{"formula": "monoclinic titanium vanadium oxide (TiV5O12)", "sg": "C2, monoclinic", "xc": "ML-r2SCAN+U", "mean electron mass [m_e]": 4.4}
{"formula": "ZrAs2O7", "sg": "Pnnm", "xc": "ML-r²SCAN", "mean electron mass [m_e]": 0.69}
{"formula": "triclinic Ba3Fe3Cu4Ni2O12", "sg": "P-1, triclinic", "xc": "ML-r2SCAN+U", "mean electron mass [m_e]": 8.0}
{"formula": "monoclinic NaCrAs2S7", "sg": "C2, monoclinic", "xc": "ML-r²SCAN", "mean electron mass [m_e]": 2.33}